These calculated values have been blurred a little, so none is exact.

This section concerns Sn migration by the interstitial mechanism in HfSiO4 (I41/amd, zircon-type, charge +4), whose upper bound on the migration barrier (in all three dimensions) in approximate DFT (r2SCAN) is about 2.3 eV.
Next is tetragonal BaTiO₃ (100) on top of monoclinic Y₂Si₂O₇ (110), where approximate r2SCAN+rVV10 with HSE06 band edges puts the conduction offset (film less substrate) at -1.2 eV.
At the approximate DFT (r2SCAN) level, the segregation energy (from the interior of Si0.75Ge0.25) for the F interstitial at the interface between Si₀.₇₅Ge₀.₂₅ and the Si(110) substrate (0.6×10¹⁴/cm²) (remark: the alloy is an ordered stand-in) is -0.05 eV.
When the As_{Si}-C_{Si} associate in zincblende Si₀.₅Ge₀.₅ (ordered alloy phase) (remark: As_Si–C_Si(+1) can rearrange into a lower defect; C_Si(0) can rearrange into a lower defect) is treated with approximate DFT (r2SCAN), the binding energy (positive if they attract) (As_Si(+1) + C_Si(0) → As_Si–C_Si(+1)) is about 0.14 eV.
According to approximate hybrid DFT (HSE06), the metastable transition level above valence band (0/-1) for the F_{O}-Hf_{Ge} associate in hexagonal GeO₂ (remark: F_O–Hf_Ge(-1) has rearranged away from the named sites) equals about 3.59 eV.
If you need the segregation energy (from the interior of In0.5Ga0.5As) for Cu as an interstitial at the interface of In0.5Ga0.5As on InP(001) (0.72×10¹⁴ per cm²), approximate DFT (r2SCAN) gives about 0.0 eV.
Using approximate r2SCAN+rVV10 with HSE06 band edges, we find that the hole barrier from the lower sheet into the upper for 1L-MoTe₂/1L-antimonene (remark: this method failed a lab check: barrier for holes) is -0.6 eV.
With exchange and correlation described by approximate PBE0, the transition level below conduction band (+2/0) for the Sn_{Ga}-Zr_{Ga} associate in monoclinic Ga₂O₃ (remark: at or just beyond a band edge in HSE06) is about -0.36 eV.
Next is Bᵢ migration in zircon-type ZrSiO₄ (3+ charge state), where approximate hybrid DFT (HSE06) puts the migration barrier (along [0 0 1]) at about 0.3 eV.
